A fitted model's guesses

[ML-r²SCAN+rVV10] Ca4OBr6 in P63mc (remark: without LO-TO splitting): highest zone-center phonon frequency = 415 cm⁻¹